TaVSbC (space group P-3m1)
functional: ML-DFT (r2SCAN)
shear wave velocity: 2.70 km s⁻¹

KLaSi5GeSe5 (space group P1)
functional: ML-r²SCAN+rVV10
elastic stiffness constant C66: 22.7 GPa

ThS2I2 (space group C2/m)
functional: ML-r²SCAN+rVV10
shear wave velocity: 1.32 km s⁻¹

RbBi(SO4)Cl2 (space group P2_12_12_1)
functional: ML-DFT (r2SCAN)
integrated molar absorption coefficient of the strongest IR band: 1013 km/mol